Estimated by a model fitted to DFT

estimated r2SCAN+rVV10 run on V₃Ge (100) (Pm3̄n) deposited on Pt (110) (Fm3̄m) finished: work of separation = 5.64 J/m²
estimated r2SCAN+rVV10 run on Zr₃Te (110) (I4̄) deposited on Zn₂PN₃ (100) (Cmc2₁) (remark: this method failed a lab check: work of separation) finished: work of separation = 3.02 J/m²
estimated r2SCAN+rVV10 run on MoB₂ (101̄4) covered by Al₃Sc (111) (remark: this method has passed no lab check, and failed one on pairs that react) finished: work of separation = 3.15 J/m²
estimated r2SCAN+rVV10 run on Mg (0001) (P6₃/mmc) deposited on K₂Se (111) (Fm3̄m) (remark: this method failed a lab check: work of separation) finished: work of separation = 0.29 J/m²
estimated r2SCAN+rVV10 run on Ta₃B₂ (100) (P4/mbm) deposited on BaF₂ (110) (Fm3̄m) (remark: this method failed a lab check: work of separation) finished: work of separation = 1.14 J/m²
estimated r2SCAN+rVV10 run on I41/amd YVO4(100) on Cmcm CaPtO3(010) finished: work of separation = 1.12 J/m²
estimated r2SCAN+rVV10 run on HfIr₃ (111) (Pm3̄m) deposited on TiSi₂ (010) (Fddd) finished: work of separation = 4.66 J/m²
estimated r2SCAN+rVV10 run on Cd (0001) (P6₃/mmc) deposited on RbSmSe₂ (101̄4) (R3̄m) (remark: this method failed a lab check: work of separation) finished: work of separation = 0.5 J/m²
estimated r2SCAN+rVV10 run on CdSe (0001)A (P6₃mc) deposited on MgI₂ (0001) (P3̄m1) finished: work of separation = 0.17 J/m²
estimated r2SCAN+rVV10 run on ScPt (110) (Pm3̄m) deposited on SrNb₂O₆ (010) (P2₁/c) (remark: this method failed a lab check: work of separation) finished: work of separation = 1.53 J/m²
estimated r2SCAN+rVV10 run on P63/mmc Pt2B(10-10) on Pm-3m TiRu(100) finished: work of separation = 4.97 J/m²
estimated r2SCAN+rVV10 run on I41md NbAs(101) on Pm-3m TmIn3(110) finished: work of separation = 2.09 J/m²